orthorhombic Li3 Mn4 O16 Sr9 [Pnma], interstitial Mn (Mnᵢ) diffusion, ion charge: 2, path: the easiest by ML-HSE06 on a learned potential's paths → activation energy for migration 1.36 eV
trigonal Ag1 As2 K1 Th1 [P3̄m1] by ML-HSEsol → total (electronic + ionic) dielectric constant 17.4
indium triphosphide/cadmium telluride (001) metal-semiconductor junction by ML-r2SCAN with HSE06 band edges (remark: this method failed a lab check) → electron Schottky barrier 0.46 eV
tetragonal Au2 O8 Sr5 [I4/mmm] by ML-r²SCAN → total (electronic + ionic) dielectric constant 13.0
monoclinic ordered Mg₀.₈Zn₀.₂Se [P2₁], temperature: 300 by ML-r2SCAN+rVV10 → lattice contribution to the thermal conductivity at 300 K (directional average, single isotope per element, r2SCAN + BTE) 12.5 W/m·K
Si₀.₇₄Y₀.₁₅Al₀.₁₁Ox glass by ML-r²SCAN (remark: a learned potential made the glass) → energy of formation per atom -3.06 eV per atom
hexagonal Fe3 Ni1(101̄0) slab [P6₃/mmc] by ML-r²SCAN → surface formation energy 2.13 J m⁻²
triclinic Ga2 Ge2 O8 Sr1 [P1̄], Ga_Ge center by ML-DD-RSH-CAM (remark: further charges may be stable) → (0/1-) CTL above the VBM 3.28 eV
Rh(001) on SrF2(110) (fluorite structure) by ML-r2SCAN+rVV10 with HSE06 band edges → electron Schottky barrier 4.15 eV
cubic Sb4 Sn3 [P4̄3m], temperature: 300 by ML-r2SCAN+rVV10 → lattice contribution to the thermal conductivity at 300 K (directional average, single isotope per element, r2SCAN + BTE) 5.4 W/m·K
orthorhombic Ag2 S2 Se1 Sn1 [Cmc2₁] by ML-r2SCAN+rVV10 → lattice contribution to the thermal conductivity at 300 K (directional average, single isotope per element, r2SCAN + BTE) 0.40 W/m·K
cubic Ca₃PN(100) contacted by tetragonal titanium aluminide (101), lattice match 3 by ML-r2SCAN+rVV10 with HSE06 band edges (remark: this method failed a lab check) → electron Schottky barrier 0.95 eV
amorphous P56Al44 oxide by ML-r²SCAN (remark: a learned potential made the glass) → static k value 4.82
monoclinic Mn15 O32 Pb1 [C2] by ML-r2SCANh → estimated energy gap 2.35 eV
junction between Hg₀.₃₇₅Cd₀.₆₂₅Se₀.₅₆₂₅Te₀.₄₃₇₅ and Hg₀.₃₁₂₅Mg₀.₆₈₇₅S₀.₁₂₅Te₀.₈₇₅, coherently strained to (001)-oriented CdTe by ML-HSE06 + spin-orbit coupling (remark: this method failed a lab check) → CBO (second layer − the first layer) 0.86 eV
rhombohedral O6 P1 Sc2 Ti1 [R3] by ML-r2SCAN+U and HSE06 → optical dielectric constant 4.49
Sn₀.₅In₀.₂₇Ga₀.₁₅Si₀.₀₈Ox glass by ML-r2SCAN+rVV10 (remark: a learned potential made the glass) → dens. 6.19 g/cc
trigonal Gd2 H3 N1 [P3m1], Mg_H center by ML-r2SCAN with HSE06 band edges (remark: further charges may be stable) → (1+/0) CTL above the VBM 1.41 eV
amorphous Ga51Te49 by ML-r2SCAN+D3 (remark: a learned potential made the glass) → estimated E_g (without band tails) 1.51 eV
Be2Al2Se4S [P-3m1] by ML-r2SCAN+rVV10 → electron effective mass m* 0.42 m_e
BeZn gate on alumina by ML-r²SCAN (remark: a learned potential made the glass) → unrelaxed W_ad 1.82 J m⁻²
Cu4PbO3 [Pmmm] by ML-r²SCAN → estimated energy gap 0.21 eV
TlMnPbO6 [P21/c] by ML-HSE → estimated energy gap 1.48 eV
rhombohedral Bi2 Cs1 O6 Sb1 [R3̄] by ML-r²SCAN → ε_∞ (r2SCAN) 3.96